Pa<sub>3</sub>Ta<sub>2</sub>Sn<sub>18</sub>Se<sub>9</sub>S<sub>10</sub> (#107) by ML-r2SCAN+rVV10 => interband ε<sub>2</sub> at 0.5 eV 19.1
Zr<sub>2</sub>Zn<sub>2</sub>PdPt (#65) by ML-r²SCAN => reflectance at the dip 48.0 %
Fe<sub>3</sub>Zn<sub>12</sub>Au (#123) by ML-r²SCAN => ρλ product along the best axis 13.0 ×10⁻¹⁶ Ω m²
Ta7Zn9Si4Ru9W (Pmmm) by ML-r²SCAN => binding energy per atom relative to free atoms (SOC included) 5.29 eV atom⁻¹